# Learned estimates of DFT results for possibly hypothetical materials

Calculations on single-layer WSe2 with an a-Zr0.9P0.1O1.95 overlayer with ML-r2SCAN with hybrid band edges (remark: a learned potential made the glass; this method failed a lab check) yield an electron injection barrier of 1.11 eV.
With ML-r²SCAN, we obtain for NiTi2Sb in Fm-3m a shear modulus μ of 42.6 GPa.
Calculations on amorphous Ge38Te36Se26 with ML-r2SCAN+D3 (remark: a learned potential made the glass) yield a formation energy per atom (ΔEf) of -0.04 eV/atom.
With ML-HSE06 with spin-orbit coupling where it matters, averaged at 300 K, over all directions, we obtain for InPSe3S in P1 a ⟨mh*⟩ (HSE06) of 0.84 m_0.
Calculations on the (10-2) surface plane of Nb3ScO9 in P2_1/m (from the bulk band edges) with ML-HSE06 yield an ionization potential of 8.85 eV.
With ML-HSE06 on a learned potential's paths, we obtain for interstitial ytterbium diffusion in Co4YbBaO7 in Cc (ion charge: 3, path: the easiest) an E_mig of 1.08 eV.
Calculations on Ta3Zr4N9 in Cmcm with ML-r²SCAN yield an E_form of -1.58 eV/atom.
Calculations on Ba6As3Br2H in P-3m1 with ML-r2SCAN+rVV10 yield a CBM effective mass of 0.61 m_0.